Estimated by a model fitted to DFT

{"compound": "cubic MgAg (100)/rhombohedral BaSiF₆ (112̄0) junction", "method": "surrogate r²SCAN+rVV10", "remark": "this method failed a lab check: work of separation", "work of separation [J/m²]": 0.56}
{"compound": "rhombohedral Sb (0001)/NaTl-type LiGa (111) junction", "method": "surrogate r²SCAN+rVV10", "work of separation [J/m²]": 0.67}
{"compound": "P21/m Nb2Se3(10-1) on P213 RuGe(100)", "method": "surrogate r²SCAN+rVV10", "remark": "this method failed a lab check: work of separation", "work of separation [J/m²]": 1.2}
{"compound": "cubic NbRuSb (110)/rhombohedral NdAlO₃ (101̄4) junction", "method": "surrogate r²SCAN+rVV10", "work of separation [J/m²]": 1.63}
{"compound": "cubic Ir₃Ge₇ (100)/cubic Rb₂Te (110) junction", "method": "surrogate r²SCAN+rVV10", "remark": "this method failed a lab check: work of separation", "work of separation [J/m²]": 0.76}
{"compound": "rhombohedral BaSnF₆ (011̄2)/orthorhombic Ca₂Si (001) junction", "method": "surrogate r²SCAN+rVV10", "work of separation [J/m²]": 1.4}
{"compound": "hexagonal ScAl₃C₃ (0001)/antifluorite Na₂O (111) junction", "method": "surrogate r²SCAN+rVV10", "work of separation [J/m²]": 2.19}
{"compound": "P63/mmc Ti(10-11) on Pnnm Ti2Se(010)", "method": "surrogate r²SCAN+rVV10", "work of separation [J/m²]": 3.66}
{"compound": "R3m NiS(11-20) on Amm2 BaTiO3(010)", "method": "surrogate r²SCAN+rVV10", "remark": "this method failed a lab check: work of separation", "work of separation [J/m²]": 0.57}
{"compound": "cubic MgAg (100)/orthorhombic TiSi (210) junction", "method": "surrogate r²SCAN+rVV10", "work of separation [J/m²]": 1.84}
{"compound": "Ni (111) deposited on ZnF₂ (110)", "method": "surrogate r²SCAN+rVV10", "remark": "this method failed a lab check: a work of adhesion's change between two substrates", "work of separation [J/m²]": 0.83}
{"compound": "Sc(0001) on VC(110) (rock salt structure)", "method": "surrogate r²SCAN+rVV10", "remark": "this method has passed no lab check, and failed one on pairs that react", "work of separation [J/m²]": 5.29}
{"compound": "orthorhombic Co₂Si (101)/cubic LuPd (100) junction", "method": "surrogate r²SCAN+rVV10", "work of separation [J/m²]": 4.19}
{"compound": "In(101) on NaTaO3(001) (orthorhombic perovskite structure)", "method": "surrogate r²SCAN+rVV10", "remark": "this method failed a lab check: a work of adhesion's change between two substrates", "work of separation [J/m²]": 0.55}
{"compound": "monoclinic NbSb₂ (101̄)/monoclinic MgWO₄ (110) junction", "method": "surrogate r²SCAN+rVV10", "remark": "this method failed a lab check: work of separation", "work of separation [J/m²]": 0.55}
{"compound": "Im-3m W(111) on R-3m PtTe(0001)", "method": "surrogate r²SCAN+rVV10", "work of separation [J/m²]": 2.15}
{"compound": "R-3m Bi4Se3(0001) on P63/mmc Cr2AlC(0001)", "method": "surrogate r²SCAN+rVV10", "work of separation [J/m²]": 2.65}
{"compound": "orthorhombic NiSi (111)/bcc Cr (100) junction", "method": "surrogate r²SCAN+rVV10", "work of separation [J/m²]": 3.85}
{"compound": "orthorhombic Mo₂C (010)/trigonal CaSb₂O₆ (112̄0) junction", "method": "surrogate r²SCAN+rVV10", "remark": "this method failed a lab check: work of separation", "work of separation [J/m²]": 3.98}
{"compound": "Pm-3m TiRe(100) on Fm-3m CdO(100)", "method": "surrogate r²SCAN+rVV10", "remark": "this method failed a lab check: work of separation", "work of separation [J/m²]": 3.21}
{"compound": "I41md NbP(101) on P63/mmc BN(0001)", "method": "surrogate r²SCAN+rVV10", "remark": "this method failed a lab check: work of separation", "work of separation [J/m²]": 0.33}
{"compound": "P4/nmm AgLaOS(001) on P63mc PbI2(0001) [4H polytype]", "method": "surrogate r²SCAN+rVV10", "work of separation [J/m²]": 0.48}
{"compound": "cubic SrHg (100)/spinel MgSc₂S₄ (100) junction", "method": "surrogate r²SCAN+rVV10", "remark": "this method failed a lab check: work of separation", "work of separation [J/m²]": 1.44}
{"compound": "cubic HfC (100)/tetragonal InGaSb₂ (100) [zincblende (110)] junction", "method": "surrogate r²SCAN+rVV10", "remark": "this method failed a lab check: work of separation", "work of separation [J/m²]": 0.96}
{"compound": "tetragonal W₅Si₃ (101)/tetragonal TiSb₂ (112) junction", "method": "surrogate r²SCAN+rVV10", "work of separation [J/m²]": 2.83}
{"compound": "Pb (001) deposited on CaMoO₄ (112)", "method": "surrogate r²SCAN+rVV10", "remark": "this method failed a lab check: a work of adhesion's change between two substrates", "work of separation [J/m²]": 0.37}
{"compound": "tetragonal Bi₂O₂Se (112)/orthorhombic InPO₄ (010) junction", "method": "surrogate r²SCAN+rVV10", "work of separation [J/m²]": 1.27}
{"compound": "Pm-3m HfIr3(100) on Fm-3m YP(100)", "method": "surrogate r²SCAN+rVV10", "work of separation [J/m²]": 4.51}
{"compound": "P63/mmc AuSn(10-10) on P63/mmc Zr(0001)", "method": "surrogate r²SCAN+rVV10", "work of separation [J/m²]": 2.89}
{"compound": "Fm-3m VH2(110) on Fm-3m Cu(100)", "method": "surrogate r²SCAN+rVV10", "work of separation [J/m²]": 2.52}
{"compound": "face-centered cubic Ag (100)/cubic CoAl (100) junction", "method": "surrogate r²SCAN+rVV10", "work of separation [J/m²]": 3.73}
{"compound": "cubic YPt₃ (100)/monoclinic CuAl (101̄) junction", "method": "surrogate r²SCAN+rVV10", "work of separation [J/m²]": 4.57}